Surrogate-model predictions

We ran ML-estimated r2SCAN on Hf(i) diffusion in zincblende ZnS (charge state +2) and found that its migration barrier is 1.3 eV.
We ran surrogate HSE06 on Co migration by the vacancy mechanism in SiC (space group P63mc) (4H, on Si's site, paired with a vacancy of Si, charge +3) and found that its migration barrier is 5.75 eV.
When Mo(i) diffusion in wurtzite AlN (charge state +4) is calculated with surrogate HSE06, the migration barrier is 2.29 eV.
We ran ML-HSE06 on Fe(i) diffusion in tetragonal ZrO2 (charge state 0) and found that its migration barrier is 1.37 eV.
We ran ML-estimated HSE06 on Be(i) diffusion in zincblende BAs (charge state +2) and found that its migration barrier is 1.04 eV.
We ran ML-predicted r2SCAN on C migration by the interstitial mechanism in Si2N2O (space group Cmc21) (orthorhombic, charge -2) and found that its migration barrier is 2.12 eV.
When Pd(i) diffusion in rhombohedral LiTaO3 (charge state +1) is calculated with ML-estimated HSE06, the migration barrier is 1.26 eV.